At the ML-r2SCAN+rVV10 level, a (111) slab of SiO(PdO3) (C2, No. 5) shows an ionization potential (IP) of 7.32 eV.
At the ML-r2SCAN meta-GGA level, the (101) surface of CsZnP (P4/nmm) (from the bulk band edges) shows an ionization potential (IP) of 2.53 eV.
According to ML-HSE06 hybrid DFT, Fe4Ti3O12 (iron titanium oxide) (Pc, No. 7) has an optical dielectric constant of 5.85.
At the ML-r2SCAN meta-GGA level, Sr in the Co matrix (T = 850 K) shows a Gibbs free energy of grain boundary segregation of -1.98 eV.